Estimates for ideal, clean interfaces

Formula & Method & Remark & Result \\
\hline
R$\bar{3}$c LaCuO$_3$(01$\bar{1}$2) on top of Fdd2 Ag$_2$O$_3$(010) & surrogate r²SCAN+rVV10 & this method failed a lab check: work of separation & work of interfacial separation 2.5 J m-2 \\
Cr(110)–Ti-terminated Ti$_5$Si$_3$(10$\bar{1}$1) interface & surrogate r²SCAN+rVV10 & this method has passed no lab check, and failed one on pairs that react & work of separation (WoS) 3.6 J m-2 \\
V(110)–ZrSi(210) interface & surrogate r²SCAN+rVV10 & this method has passed no lab check, and failed one on pairs that react & work of separation (WoS) 3.8 J m-2 \\
P6$_3$/mmc Cd(0001) on top of Pnma ZrGe(110) & surrogate r²SCAN+rVV10 & - & work of interfacial separation 1.5 J m-2 \\
P6$_3$/mmc PtSn(10$\bar{1}$0) on top of Cmce Ga(111) & surrogate r²SCAN+rVV10 & - & work of interfacial separation 1.8 J m-2 \\
P4/mmm BaNb$_7$O$_9$(001) on top of I$\bar{4}$ Zr$_3$Te(100) & surrogate r²SCAN+rVV10 & - & work of interfacial separation 2.1 J m-2 \\
Fd$\bar{3}$m NdPt$_2$(100) on top of R$\bar{3}$m CdCN$_2$(01$\bar{1}$2) & surrogate r²SCAN+rVV10 & this method failed a lab check: work of separation & work of interfacial separation 1.5 J m-2 \\
Im$\bar{3}$m Cs(110) on top of R$\bar{3}$m GeSb$_2$Te$_4$(0001) & surrogate r²SCAN+rVV10 & this method failed a lab check: work of separation & work of interfacial separation 0.7 J m-2 \\
R$\bar{3}$m TlBiS$_2$(10$\bar{1}$1) on top of I4/mmm Rb$_2$HgO$_2$(101) & surrogate r²SCAN+rVV10 & - & work of interfacial separation 0.7 J m-2 \\
P6/mmm YCu$_5$(10$\bar{1}$0) on top of I4/mmm ZrAl$_3$(001) & surrogate r²SCAN+rVV10 & - & work of interfacial separation 3 J m-2 \\
P4/nmm Ba$_2$OTe(001) on top of P4/nmm BaHBr(001) & surrogate r²SCAN+rVV10 & - & work of interfacial separation 0.2 J m-2 \\
Pm$\bar{3}$m BaMoO$_3$(100) on top of R$\bar{3}$m CaUO$_4$(01$\bar{1}$2) & surrogate r²SCAN+rVV10 & this method failed a lab check: work of separation & work of interfacial separation 1.7 J m-2 \\